Neural-network predictions for possibly hypothetical materials:

With ML-r²SCAN, we obtain for monoclinic intermetallic ZrAl6Zn9Cu6 (No. 12) a compression modulus of 119 GPa.
Calculations on GaTaZr2 (R3m) with ML-r²SCAN yield a compression modulus of 124 GPa.
Calculations on tetragonal Sr2Zn3O2Se2 (No. 139) with ML-r²SCAN yield a compression modulus of 68 GPa.
With ML-r²SCAN, we obtain for Sc2Hf2GeSn2Se (Cmcm) a compression modulus of 98 GPa.
With ML-r²SCAN, we obtain for hexagonal intermetallic Zr3ScTi12Pt2 (No. 189) a compression modulus of 119 GPa.
With ML-GGA-PBEsol, we obtain for Cu5Au2Ga2 (P-1) a compression modulus of 146 GPa.
With ML-r²SCAN, we obtain for tetragonal intermetallic LaIrHf3 (No. 107) a compression modulus of 99 GPa.
With ML-r²SCAN, we obtain for monoclinic Ag2AuCoF6 (silver gold cobalt fluoride) (No. 12) a compression modulus of 54 GPa.
Calculations on orthorhombic Ba2RaCaSb2O (No. 71) with ML-r2SCAN+rVV10 yield a compression modulus of 39.9 GPa.
With ML-r²SCAN, we obtain for orthorhombic Sr6Y3ThGe3Pb3 (No. 38) a compression modulus of 41.3 GPa.
Calculations on monoclinic LaAl3(BiO3)4 (No. 5) with ML-r²SCAN yield a compression modulus of 114 GPa.
Calculations on TiCo4B6 (Amm2) with ML-r²SCAN yield a compression modulus of 280 GPa.
Calculations on rhombohedral intermetallic ScMn3Co8In4 (No. 166) with ML-r²SCAN yield a compression modulus of 133 GPa.
Calculations on monoclinic NiFeInO4 (nickel iron indium oxide) (No. 7) with ML-r2SCAN+U yield a compression modulus of 186 GPa.
Calculations on monoclinic intermetallic Bi3Mg2Au2 (No. 12) with ML-r²SCAN yield a compression modulus of 53 GPa.
Calculations on orthorhombic intermetallic Co15Pd9Pt3Rh5 (No. 74) with ML-r²SCAN yield a compression modulus of 205 GPa.